1. La3GeSb (P4/mbm): ML-r2SCAN+rVV10 mean interband ε2 from 800 to 2500 nm 24.3
2. Sc5Si3Pt2Rh4Pb (P-6m2): ML-r²SCAN mean interband ε2 from 800 to 2500 nm 28.6
3. tetragonal CaIr2Ga2 (P4/nmm): ML-r²SCAN mean interband ε2 from 800 to 2500 nm 36.3
4. orthorhombic SrCu5Al2 (Immm): ML-r²SCAN mean interband ε2 from 800 to 2500 nm 43.4
5. rhombohedral Sc8PO3N3 (R-3m): ML-r²SCAN mean interband ε2 from 800 to 2500 nm 21.1
6. rhombohedral Sc16Zn9Co3Pd4 (R3m): ML-r²SCAN mean interband ε2 from 800 to 2500 nm 38.1
7. orthorhombic Ba2Pd5Ir5 (Pmmm): ML-r²SCAN mean interband ε2 from 800 to 2500 nm 46.4
8. BaAuSn2Ge (I4mm): ML-r²SCAN mean interband ε2 from 800 to 2500 nm 31.2
9. orthorhombic MgAlGa8Mo2 (Ibam): ML-r²SCAN mean interband ε2 from 800 to 2500 nm 31.5
10. monoclinic La24Ir7Pd16Rh (P2/c): ML-r²SCAN mean interband ε2 from 800 to 2500 nm 26.3
11. tetragonal La4Cu3O4P4 (I-42m): ML-r²SCAN mean interband ε2 from 800 to 2500 nm 3.9
12. hexagonal Sr5Sc3Al9CuW2 (P63mc): ML-r²SCAN mean interband ε2 from 800 to 2500 nm 35.4